Machine-learning estimates, not calculations

compound & functional & remark & work of separation [J/m²] \\
\hline
Ta$_5$B$_6$(010)/cubic GaN(110) stack & surrogate r2SCAN+rVV10 & this method failed a lab check: work of separation & 2.8 \\
I4/mmm MoSi2(101) on P63/mmc Ti(10-10) & surrogate r2SCAN+rVV10 & - & 4.5 \\
P63/mmc MnBi(10-10) on Pmmn CuTe(001) & surrogate r2SCAN+rVV10 & - & 0.3 \\
RuAl(100)/cubic LaAlO$_3$(110) stack & surrogate r2SCAN+rVV10 & this method failed a lab check: work of separation & 1.9 \\
RbTmS$_2$(0001)/YCuS$_2$(001) stack & surrogate r2SCAN+rVV10 & - & 0.5 \\
C54-type TiSi$_2$(001)/Hf(0001) interface & surrogate r2SCAN+rVV10 & this method has passed no lab check, and failed one on pairs that react & 3.9 \\
ZnTe(100)/BaH$_2$(001) stack & surrogate r2SCAN+rVV10 & - & 0.8 \\
Rh$_2$P(100)/YNi$_2$(100) stack & surrogate r2SCAN+rVV10 & - & 3.9 \\
TaSb$_2$(10-1)/SrSn(010) stack & surrogate r2SCAN+rVV10 & - & 1 \\
ilmenite-type CaSnO$_3$(01-12)/TlBr(110) stack & surrogate r2SCAN+rVV10 & - & 0.8 \\
SiC(100) [F-43m]/GeS(100) stack & surrogate r2SCAN+rVV10 & - & 3.3 \\
ZrIr$_3$(100)/VNi$_3$(001) stack & surrogate r2SCAN+rVV10 & - & 6.2 \\
Fd-3m NdMg2(111) on Fd-3m Ge(111) & surrogate r2SCAN+rVV10 & this method failed a lab check: work of separation & 2.4 \\
OsB$_2$(210)/Na(110) interface & surrogate r2SCAN+rVV10 & this method has passed no lab check, and failed one on pairs that react & 1.8 \\
Fe$_4$N(100)/Nb(110) stack & surrogate r2SCAN+rVV10 & - & 4.6 \\
Yb(111)/RuAl(110) stack & surrogate r2SCAN+rVV10 & - & 2.8 \\
TaAs(001)/Cu$_2$ZnSnS$_4$(001) stack & surrogate r2SCAN+rVV10 & this method failed a lab check: work of separation & 3.2 \\
brookite-type TiO$_2$(110)/Li(110) interface & surrogate r2SCAN+rVV10 & this method failed a lab check: a work of adhesion's change between two substrates & 2.6 \\
tetragonal ZrO$_2$(101)/MgO$_2$H$_2$(0001) stack & surrogate r2SCAN+rVV10 & - & 0.5 \\
V(110) on ZrSi(111) (FeB structure) & surrogate r2SCAN+rVV10 & this method has passed no lab check, and failed one on pairs that react & 3.9 \\
Ti$_6$O(10-10)/ScB$_{12}$(111) stack & surrogate r2SCAN+rVV10 & - & 7.2 \\
Sb(0001) on SrVO3(110) (cubic perovskite structure) & surrogate r2SCAN+rVV10 & this method has passed no lab check, and failed one on pairs that react & 0.4 \\
Pt$_2$Ge(10-11)/fcc Co(100) stack & surrogate r2SCAN+rVV10 & - & 3.6 \\
YCu$_5$(10-10)/Rb$_2$Se$_3$(110) stack & surrogate r2SCAN+rVV10 & this method failed a lab check: work of separation & 2 \\
SrCaSi(100)/rhombohedral Ga$_2$O$_3$(10-11) stack & surrogate r2SCAN+rVV10 & - & 2.4 \\
R-3m CdCl2(0001) on Fm-3m BaF2(111) & surrogate r2SCAN+rVV10 & - & 0.2 \\
W$_2$B(211)/Pt(111) stack & surrogate r2SCAN+rVV10 & - & 5.4 \\
CoSn$_2$(110)/K$_2$HgO$_2$(001) stack & surrogate r2SCAN+rVV10 & this method failed a lab check: work of separation & 0.3 \\
tetragonal zirconia-type HfO$_2$(001)/Ce(001) interface & surrogate r2SCAN+rVV10 & this method failed a lab check: a work of adhesion's change between two substrates & 2 \\
TiAl$_3$(001)/LaPd$_3$(100) stack & surrogate r2SCAN+rVV10 & - & 4.5 \\
LaRh(111)/Dy(0001) stack & surrogate r2SCAN+rVV10 & - & 2.1 \\
KH(110)/SnO(001) stack & surrogate r2SCAN+rVV10 & - & 0.2 \\